Learned estimates of DFT results for known or invented materials (not first-principles results)

| formula | space group | system | theory | vacuum work function [eV] |
|---|---|---|---|---|
| AlGa₂Li | P4/mmm, tetragonal | (111) surface | ML-r²SCAN | 3.94 |